Estimated by a model fitted to DFT

## hexagonal GaN, Hf at a site normally held by Ga paired with substitutional Cl on the N site at nearest-neighbour distance
ML-estimated HSE06 results
remark: shallow levels aren't counted
ε(+3/+1) above the valence band maximum: 2.39 eV

## w-AlN, complex of As in place of one N atom and substitutional Ga on the Al sublattice
ML-estimated HSE06 results
remark: shallow levels aren't counted
+1/0 ionization level above the VBM: 1.3 eV

## monoclinic ZrO2 (P21/c), Cd on Zr's site next to interstitial O
ML-predicted HSE06 results
remark: shallow levels aren't counted
transition level above valence band (+1/0): 0.81 eV

## Si2N2O (Cmc21), C at a site normally held by O and interstitial Li side by side
estimated HSE06 results
remark: shallow levels aren't counted
location of ε(0/-1) above the valence band edge: 3.08 eV

## alpha-quartz SiO2 (P3221), Nb on Si's site next to a vacancy of O
ML-estimated HSE06 results
remark: shallow levels aren't counted
transition level for +3/+1 relative to the VBM: 1.67 eV

## silicon, Pt occupying one Si site and Mn at an interstitial site side by side
ML-HSE06 results
remark: shallow levels aren't counted
E(+1/0) − E_VBM: 0.67 eV

## alpha-Al2O3 (R-3c), nearest-neighbour configuration of Fe substituting for Al and a single Mg atom replacing Al
ML-predicted HSE06 results
remark: shallow levels aren't counted
transition level above valence band (+1/0): 0.85 eV

## rutile SnO2, Ta on the Sn sublattice paired with substitutional Si on the Sn site at nearest-neighbour distance
surrogate HSE06 results
remark: shallow levels aren't counted
ε(+2/+1) referenced to the valence band edge: 0.21 eV

## bixbyite In2O3, Ag substituting for In and a single Cl atom replacing O on neighbouring sites
ML-HSE06 results
remark: shallow levels aren't counted
thermodynamic +2/+1 level above the valence band: 0.13 eV

## m-HfO2, La_Hf-Li_Hf pair
surrogate HSE06 results
remark: shallow levels aren't counted
ε(0/-1) above the valence band maximum: 1.09 eV

## 4H-SiC, 1NN complex of Ga on the C sublattice with the P-on-C substitution
ML-estimated HSE06 results
remark: shallow levels aren't counted
thermodynamic charge transition level (+1/0) from the valence band: 0.94 eV

## α-SnO, Mo at a site normally held by Sn immediately neighbouring Zn at a site normally held by Sn
estimated HSE06 results
remark: shallow levels aren't counted
+1/0 level, VBM-referenced: 0.01 eV

## rutile GeO2, complex of the Mg-on-Ge substitution and the Al-on-Ge substitution at nearest-neighbour separation
ML-predicted HSE06 results
remark: shallow levels aren't counted
ε(0/-1) above the valence band maximum: 0.69 eV

## beta-Ga2O3 (C2/m), Ag in place of one Ga atom next to an Al atom occupying a Ga site
estimated HSE06 results
remark: shallow levels aren't counted
(-1/-2) level measured from the valence band maximum: 1.96 eV

## crystalline InGaZnO4, with Ga and Zn ordered in rows, Be at a Zn site paired with K replacing a Zn atom
ML-HSE06 results
remark: shallow levels aren't counted
energy of the 0/-1 transition above the valence band top: 1.01 eV

## GaAs (gallium monoarsenide), beryllium substitutional on gallium complexed with a vanadium interstitial defect
ML-HSE results
remark: shallow levels aren't counted
E(+1/0) - E_VBM: 0.76 eV

## wurtzite BeO (P63mc), interstitial chlorine beside silver in place of one beryllium atom
ML-estimated HSE06 results
remark: shallow levels aren't counted
location of ε(+2/+1) above the valence band edge: 0.37 eV

## zinc-blende InP (F-43m), one F atom in an interstitial position with the As_In substitutional defect as its nearest neighbour
estimated HSE06 results
remark: shallow levels aren't counted
+1/0 charge-state transition energy above the VBM: 1.02 eV

## 3C-GaP, complex of a F_i interstitial and a Ni atom at an interstitial site
surrogate HSE06 results
remark: shallow levels aren't counted
(0/-1) level measured from the valence band maximum: 0.96 eV

## wurtzite ZnO, substitutional Si on the O site next to a single Li interstitial
surrogate HSE06 results
remark: shallow levels aren't counted
transition level for +5/+3 relative to the VBM: 0.12 eV

## β-Si3N4 (P63/m), N vacancy next to interstitial Be
estimated HSE06 results
remark: shallow levels aren't counted
position of the -2/-3 level above the VBM: 5.43 eV

## HfZrO4 (Pc), nearest-neighbor pair of a hafnium vacancy and lithium on the zirconium site, an ordered alloy
ML-estimated HSE06 results
remark: shallow levels aren't counted
ε(-3/-4) above the valence band maximum: 2.19 eV

## 2H-MoS2 (P63/mmc), N at an interstitial site with Y substituting for Mo as its nearest neighbour
ML-HSE06 results
remark: shallow levels aren't counted
0/-1 ionization level above the VBM: 0.55 eV

## diamond (C), nearest-neighbour pair of the Ni_i defect and Cl on the C sublattice
estimated HSE06 results
remark: shallow levels aren't counted
transition level above valence band (0/-1): 4.03 eV